Neural-network predictions:

| compound | space group | theory | elastic stiffness constant C11 [GPa] |
|---|---|---|---|
| Au6InSb | I4/mmm, No. 139 | ML-r2SCAN meta-GGA | 140 |
| Zr2SnIr2CuAl2 | P-4m2 | ML-r2SCAN meta-GGA | 252 |
| ZrTl | Pm-3m, No. 221 | ML-r2SCAN meta-GGA | 125 |
| Zr2CuGeSb3 | Cmcm, No. 63 | ML-r2SCAN meta-GGA | 178 |
| La2PdCu3Be4 | P-4m2, No. 115 | ML-r2SCAN meta-GGA | 125 |
| La4TeRu | I422, No. 97 | ML-r2SCAN meta-GGA | 68 |
| Ti3V2Se4O4 | Cm, No. 8 | ML-r²SCAN+U | 137 |
| Ca4MgIn | C2/m, No. 12 | ML-r2SCAN meta-GGA | 44 |
| CaY3Zn5GaNi | C2, No. 5 | ML-r2SCAN meta-GGA | 112 |
| AgFe(WO4)2 | Cc, No. 9 | ML-r²SCAN+U | 168 |
| NdHgSn2Se4 | P2/m | ML-r2SCAN meta-GGA | 76 |
| YCrNbO6 | R-3m | ML-r²SCAN+U | 307 |